Calculated results with some random noise added

{"formula": "monoclinic HfO2", "sg": "P21/c", "case": "substitutional S on the O site as a nearest neighbour of Li at an interstitial site", "xc": "approximate HSE06", "remark": "S_O–Li_i(+5) may not be converged; a level of S_O–Li_i may be missing", "binding energy of the pair in charge state +5 [eV]": -0.53}